Surrogate-model predictions for materials that may not exist (not first-principles results)

ML-r²SCAN+rVV10 run on Pb2NbSe6 (space group C2/m) finished: heat capacity per unit mass at constant volume and 298 K = 0.223 J/(g K)